Estimates from a network trained on simulations for real and hypothetical materials (not calculations).

single-layer ZrS3 supported on Co(0001); ML-r2SCAN+rVV10; work of separation without relaxation: 2.44 J/m2
monolayer Bi2Te3 on Re(0001); ML-r2SCAN+rVV10; work of separation without relaxation: 1.71 J/m2
single-layer SnS supported on ZrSiTe; ML-r2SCAN+rVV10; work of separation without relaxation: 0.33 J/m2
single-layer arsenene supported on Co(10-10); ML-r2SCAN+rVV10; work of separation without relaxation: 2.03 J/m2
single-layer GaSe supported on Ir(100); ML-r2SCAN+rVV10; work of separation without relaxation: 1.24 J/m2
monolayer PdSe2 on TiN(100); ML-r2SCAN+rVV10; work of separation without relaxation: 1.42 J/m2
single-layer BiOBr supported on Bi(01-12); ML-r2SCAN+rVV10; work of separation without relaxation: 0.25 J/m2
single-layer BiOBr supported on NiAl(110); ML-r2SCAN+rVV10; work of separation without relaxation: 0.28 J/m2